# Neural-network predictions for known or invented materials

With ML-r2SCAN, we obtain for amorphous SiO2/HfO2 with an oxide layer of 75% Ge and 25% Li (remark: a learned potential made the glass; this method failed a lab check; the HfO2 is largely crystalline) a threshold voltage shift of -0.387 V. With ML-r2SCAN, we obtain for a-SiO2/a-HfO2 (oxide layer: 75% Ac + 25% Cs) (remark: a learned potential made the glass; this method failed a lab check; the HfO2 is largely crystalline) a threshold voltage shift of -0.901 V. Calculations on a-SiO2/a-HfO2 (oxide layer: 75% In + 25% Cs) with ML-r2SCAN (remark: a learned potential made the glass; this method failed a lab check; the HfO2 is largely crystalline) yield a threshold voltage shift of -0.736 V. With ML-r2SCAN, we obtain for a-SiO2/a-HfO2 (oxide layer: 50% Ce + 50% Ge) (remark: a learned potential made the glass; this method failed a lab check; the HfO2 is largely crystalline) a threshold voltage shift of -0.401 V.